Estimates for ideal, clean interfaces

I4/mmm TiGa3(001) on Fm-3m ScB12(100)
functional: ML-predicted r2SCAN+rVV10
work of separation: 3.78 J/m²

Ag (111)/FePt (101) stack
functional: ML-predicted r2SCAN+rVV10
work of separation: 2.56 J/m²

Be (0001)–Al-ended γ-LiAlO2-type LiAlO$_2$ (101) interface
functional: ML-predicted r2SCAN+rVV10
remark: this method failed a lab check: a work of adhesion's change between two substrates
work of separation: 1.12 J/m²

HfIr$_3$ (110)/Sr$_2$Ru$_3$O$_{10}$ (10$\bar{1}$) stack
functional: ML-predicted r2SCAN+rVV10
work of separation: 4.29 J/m²

Nb$_3$B$_2$ (100)/CuSbS$_2$ (001) stack
functional: ML-predicted r2SCAN+rVV10
remark: this method failed a lab check: work of separation
work of separation: 3.64 J/m²

Fm-3m Cu(100) on Cmc21 K2Se3(010)
functional: ML-predicted r2SCAN+rVV10
remark: this method failed a lab check: work of separation
work of separation: 1.91 J/m²

HfIr$_3$ (100)/CoSi$_2$ (110) stack
functional: ML-predicted r2SCAN+rVV10
work of separation: 5.09 J/m²

Sr(111) on BaSO4(100) (baryte structure)
functional: ML-predicted r2SCAN+rVV10
remark: this method failed a lab check: a work of adhesion's change between two substrates
work of separation: 0.98 J/m²

Fm-3m TiC(100) on P4132 Nb3Al2C(100)
functional: ML-predicted r2SCAN+rVV10
work of separation: 3.35 J/m²

ZrSi$_2$ (021)/Pt$_2$Si (100) stack
functional: ML-predicted r2SCAN+rVV10
work of separation: 3.01 J/m²

Li (110)–α-MoB-type WB (112) interface
functional: ML-predicted r2SCAN+rVV10
remark: this method has passed no lab check, and failed one on pairs that react
work of separation: 2.4 J/m²

ZrTe$_2$ (0001)/Sr$_2$PdO$_3$ (001) stack
functional: ML-predicted r2SCAN+rVV10
remark: this method failed a lab check: work of separation
work of separation: 0.51 J/m²

CdCl$_2$ (0001)/PbTe (111) stack
functional: ML-predicted r2SCAN+rVV10
work of separation: 0.14 J/m²

Pm-3m Sc3InN(111) on P63mc ZnO(10-10)
functional: ML-predicted r2SCAN+rVV10
remark: this method failed a lab check: work of separation
work of separation: 2.78 J/m²

C2/c BiVO4(110) on Fm-3m Rb2O(110)
functional: ML-predicted r2SCAN+rVV10
work of separation: 1.33 J/m²

Sr$_2$TiO$_4$ (001)/Bi$_2$In$_4$S$_9$ (100) stack
functional: ML-predicted r2SCAN+rVV10
work of separation: 0.52 J/m²